Values estimated by a neural network (not first-principles results):

ML-r2SCAN with spin–orbit coupling gives orthorhombic GaPbSN (space group Pca21, orthorhombic) a coefficient α of the linear-in-k spin splitting in the conduction band of 0.500 eV Å. ML-r2SCAN with spin–orbit coupling gives monoclinic Rb(NH3)2Cl (space group C2/c, monoclinic) a coefficient α of the linear-in-k spin splitting in the conduction band of 0.000 eV Å. ML-r2SCAN with spin–orbit coupling gives triclinic Bi6GaNb3O18 (space group P1, triclinic) a coefficient α of the linear-in-k spin splitting in the conduction band of 0.427 eV Å. ML-r2SCAN with spin–orbit coupling gives trigonal Ca2ZnHg6Ir2O13 (space group P3m1, trigonal) a coefficient α of the linear-in-k spin splitting in the conduction band of 0.188 eV Å. ML-r2SCAN with spin–orbit coupling predicts that tetragonal Ba3Nd2O5Cl2 (space group I4/mmm, tetragonal) has a coefficient α of the linear-in-k spin splitting in the conduction band of 0.000 eV Å. ML-r2SCAN with spin–orbit coupling gives monoclinic Li2GeF8 (space group C2/m, monoclinic) a coefficient α of the linear-in-k spin splitting in the conduction band of 0.000 eV Å. ML-r2SCAN with spin–orbit coupling predicts that monoclinic Li2LaTbSe4 (space group P2/m, monoclinic) has a coefficient α of the linear-in-k spin splitting in the conduction band of 0.000 eV Å. ML-r2SCAN with spin–orbit coupling gives monoclinic K2Y2ZrS6 (space group C2/m, monoclinic) a coefficient α of the linear-in-k spin splitting in the conduction band of 0.000 eV Å. ML-r2SCAN with spin–orbit coupling gives monoclinic CsRb3Ag4Se6 (space group Cc, monoclinic) a coefficient α of the linear-in-k spin splitting in the conduction band of 0.108 eV Å. ML-r2SCAN with spin–orbit coupling predicts that monoclinic ZnHfSiO5 (space group C2/c, monoclinic) has a coefficient α of the linear-in-k spin splitting in the conduction band of 0.000 eV Å. ML-r2SCAN with spin–orbit coupling gives orthorhombic calcium silicon nitride (space group Pnma, orthorhombic) a coefficient α of the linear-in-k spin splitting in the conduction band of 0.000 eV Å. ML-r2SCAN with spin–orbit coupling predicts that Fr2PoCl6 (space group Fm-3m) has a coefficient α of the linear-in-k spin splitting in the conduction band of 0.000 eV Å. ML-r2SCAN with spin–orbit coupling gives Sm(NH2SO3)3·H2O (space group P-1) a coefficient α of the linear-in-k spin splitting in the conduction band of 0.000 eV Å. ML-r2SCAN with spin–orbit coupling gives Tl(OH)2F (space group C2) a coefficient α of the linear-in-k spin splitting in the conduction band of 0.086 eV Å. ML-r2SCAN with spin–orbit coupling predicts that triclinic strontium pyroarsenate (space group P-1, triclinic) has a coefficient α of the linear-in-k spin splitting in the conduction band of 0.000 eV Å. ML-r2SCAN with spin–orbit coupling gives rhombohedral RbBa3CrO6 (space group R-3c, rhombohedral) a coefficient α of the linear-in-k spin splitting in the conduction band of 0.000 eV Å. ML-r2SCAN with spin–orbit coupling predicts that C5H11Cl2NO2PtS (space group P1) has a coefficient α of the linear-in-k spin splitting in the conduction band of 0.110 eV Å. ML-r2SCAN with spin–orbit coupling predicts that monoclinic Cs2TlPaS4 (space group P2/m, monoclinic) has a coefficient α of the linear-in-k spin splitting in the conduction band of 0.000 eV Å. ML-r2SCAN with spin–orbit coupling gives orthorhombic Ca4Sm2RuBr2O8 (space group C222, orthorhombic) a coefficient α of the linear-in-k spin splitting in the conduction band of 0.076 eV Å. ML-r2SCAN with spin–orbit coupling predicts that orthorhombic KLaSn2O6 (space group Imm2, orthorhombic) has a coefficient α of the linear-in-k spin splitting in the conduction band of 0.069 eV Å. ML-r2SCAN with spin–orbit coupling predicts that monoclinic CaLaAuSe3 (space group C2/c, monoclinic) has a coefficient α of the linear-in-k spin splitting in the conduction band of 0.000 eV Å. ML-r2SCAN with spin–orbit coupling gives tetragonal Li7TaN4 (space group P42/nmc, tetragonal) a coefficient α of the linear-in-k spin splitting in the conduction band of 0.000 eV Å. ML-r2SCAN with spin–orbit coupling gives orthorhombic MgAl2Te4 (space group Pmmn, orthorhombic) a coefficient α of the linear-in-k spin splitting in the conduction band of 0.000 eV Å. ML-r2SCAN with spin–orbit coupling gives monoclinic AgSb2 (space group P21/c, monoclinic) a coefficient α of the linear-in-k spin splitting in the conduction band of 0.000 eV Å.